monoclinic BaCaPd4Si4 (C2, No. 5) was studied in ML-r²SCAN, where its modulus of elasticity in shear equals 34.9 GPa.
amorphous Si0.73Ti0.27O2 was studied in ML-r²SCAN with HSE06's shift (remark: a learned potential made the glass; this method failed a lab check), where its estimated E_g (Tauc) equals 4.88 eV.
Within ML-r²SCAN, AlN(10-10) with an YPt3 overlayer is found to have an interfacial energy of 1.64 J m-2.
Within ML-r²SCAN, trigonal Pt2In2Al (P3m1, No. 156) is found to have an estimated band gap E_g of 0.00 eV.
Within ML-r²SCAN, orthorhombic Ce2Ta6Cr5PRu3 (Cmce, No. 64) is found to have a plasma frequency of 2.02 eV.
Neutral V_Ag in orthorhombic AgZnInTe3 (C2221, No. 20) (Ag-rich) was studied in ML-r²SCAN+rVV10, where its defect formation enthalpy ΔH_f equals 0.52 eV.
monoclinic Ta3SeBr7 (Cm, No. 8) was studied in ML-r²SCAN+rVV10, where its CBM effective mass equals 2.53 mₑ.
orthorhombic Rb3AlAs2 (Ibam, No. 72) was studied in ML-r²SCAN, where its modulus of elasticity in shear equals 8.6 GPa.
amorphous La0.55Ti0.45O1.725 was studied in ML-r²SCAN with HSE06's shift (remark: a learned potential made the glass; this method failed a lab check), where its estimated E_g (Tauc) equals 4.60 eV.
Within ML-r²SCAN, AlP(110) with a GdB2 overlayer is found to have an interfacial energy of 0.54 J m-2.
monoclinic Ta2IrTe6(021) surface (C2/m, No. 12) was studied in an ML model of the study of adsorption in HSE06 (starting from r²SCAN's structures), where its adsorption energy E_ads of OH calculated with the HSE06 hybrid functional equals 0.53 eV.
amorphous SiScYOxNy (Si:Sc:Y = 68:24:8, O:N = 94:6) was studied in ML-HSE06 (remark: a learned potential made the glass), where its estimated gap with tail states equals 5.05 eV.
Se migration by the vacancy mechanism in Mg3Al5Cu3Se6S6 (P21/m) (charge: 2, path: the easiest) was studied in ML-HSE06 on a learned potential's paths, where its diffusion energy barrier equals 1.14 eV.
Within ML-HSE06, triclinic Br2O3(001) surface (P-1, No. 2) (from the bulk band edges) is found to have an ionisation energy of 7.29 eV.
P-62m TaN(10-10) on Fd-3m ZnAl2O4(111) was studied in ML-r²SCAN+rVV10 with HSE06 band edges (remark: this method failed a lab check), where its Schottky barrier Φ_n equals 1.32 eV.
Cl in Al at 550 K was studied in ML-r²SCAN, where its free energy of solute segregation to grain boundaries equals -1.41 eV.